Properties predicted by machine learning for real and hypothetical materials (not simulated directly):

ML-r2SCAN+rVV10 gives Mn10H12FNO3 (space group P21) an electron effective mass m* of 1.45 m0.

ML-r2SCAN+rVV10 predicts that PbPaLiS4 (space group Imma) has an electron effective mass m* of 7.6 m0.

ML-r2SCAN+rVV10 predicts that Ca2KCsP2 (space group P4mm) has an electron effective mass m* of 0.38 m0.

ML-r2SCAN+rVV10 gives In2Cd3Te6 (space group I4_1/acd) an electron effective mass m* of 0.170 m0.

ML-r2SCAN+U gives V2CoNa2O7 (space group P-42_1m) an electron effective mass m* of 15.6 m0.

ML-DFT (r2SCAN) predicts that Ti3YSr7O9F11 (space group P4/mmm) has an electron effective mass m* of 1.49 m0.

ML-r2SCAN+rVV10 gives ULi2Cl6 (space group P-31c) an electron effective mass m* of 22.8 m0.

ML-r2SCAN+rVV10 predicts that C30H26Cu3N4O10 (space group P-1) has an electron effective mass m* of 20.4 m0.

ML-r2SCAN+rVV10 gives Y3V3PbSe7S6 (space group Pm) an electron effective mass m* of 3.6 m0.

ML-DFT (r2SCAN) predicts that SrScAlTiO6 (space group R3) has an electron effective mass m* of 5.2 m0.

ML-r2SCAN+rVV10 gives ScSrKCl6 (space group P-31c) an electron effective mass m* of 29 m0.

ML-r2SCAN+rVV10 gives FNbO2 (space group P2_1/c) an electron effective mass m* of 1.17 m0.

ML-r2SCAN+rVV10 predicts that Au2Rb4SbP (space group Amm2) has an electron effective mass m* of 0.38 m0.

ML-r2SCAN+rVV10 predicts that Pb3Ag2Br8 (space group C2/m) has an electron effective mass m* of 0.57 m0.

ML-DFT (r2SCAN) predicts that GaCrO3 (space group P-1) has an electron effective mass m* of 1.98 m0.

ML-r2SCAN+rVV10 predicts that SrZnSiSe4 (space group Ama2) has an electron effective mass m* of 0.47 m0.

ML-DFT (r2SCAN) gives Cs4Cu2Cd5S8 (space group Pnc2) an electron effective mass m* of 0.33 m0.

ML-r2SCAN+rVV10 gives PtS2C2N2 (space group C2/m) an electron effective mass m* of 1.01 m0.

ML-r2SCAN+rVV10 gives C12H20S6 (space group I4_1/a) an electron effective mass m* of 2.9 m0.

ML-DFT (r2SCAN) gives GaEr2Cu3Se5 (space group Cmcm) an electron effective mass m* of 0.49 m0.

ML-r2SCAN+rVV10 predicts that Ga4B2Te9 (space group P-1) has an electron effective mass m* of 0.56 m0.

ML-DFT (r2SCAN) predicts that Ga2NaCsH8 (space group P2) has an electron effective mass m* of 0.72 m0.

ML-r2SCAN, without spin-orbit coupling, over all directions gives Ga3AlCa2O8 (space group P2_1) an electron effective mass m* of 0.41 m0.

ML-r2SCAN+rVV10 gives Rb2NaPd3I8 (space group P21) an electron effective mass m* of 1.62 m0.

ML-r2SCAN+U gives MoMnTeO6 (space group C2/c) an electron effective mass m* of 1.63 m0.

ML-r2SCAN+rVV10 gives C18H12Br2 (space group P21/c) an electron effective mass m* of 3.4 m0.

ML-DFT (r2SCAN) gives GaAg5Si2O8 (space group P-4) an electron effective mass m* of 0.45 m0.

ML-r2SCAN+rVV10 gives C2S2Cl4 (space group P2_1/c) an electron effective mass m* of 3.4 m0.

ML-DFT (r2SCAN) predicts that Th2Sr2O7 (space group Cm) has an electron effective mass m* of 2.05 m0.

ML-r2SCAN+rVV10 gives C30H20Co2Nb6O8 (space group P-1) an electron effective mass m* of 9.2 m0.

ML-DFT (r2SCAN) predicts that SnCaO2 (space group P2_1/c) has an electron effective mass m* of 0.61 m0.

ML-DFT (r2SCAN) predicts that SbF3 (space group Ama2) has an electron effective mass m* of 1.29 m0.